Estimates from a network trained on simulations for possibly hypothetical materials (not first-principles results).

When Mo7H5LiCl3O2 (Pnma, No. 62) is calculated with ML-r²SCAN+rVV10, the distance to the next conduction band of its spin is 0.0 eV.

When K2PuI6 (P-1, No. 2) is calculated with ML-r²SCAN+rVV10, the distance to the next conduction band of its spin is 0.1 eV.